Learned estimates of DFT results for real and hypothetical materials

Q: What does ML-r2SCAN meta-GGA give for the (0001) surface of Cu4Be3 (R-3m)?
A: The work function Φ is 4.80 eV.

Q: What does ML-r2SCAN+rVV10 give for PbPoO3 (R3m, #160)?
A: The K0 is 55 GPa.